Estimates, from a fitted model

ML-estimated average volume per atom [Å³ per atom]:
BaZn4Fe3F16 = 12.8
AgHgBrO = 22
Re2Ta2S7 = 18.1
CsTlGe2F6 = 20
Pr9Ir5O5 [P4/n] = 21
Ca2SiO3F2 = 12.6
SnAsS4 = 25
K2TiGe3H2O10 [P212121] = 13.5